compound, method, hole effective mass mh* [m_0]
β-Nb2NiO6, ML-r²SCAN+U, 4.6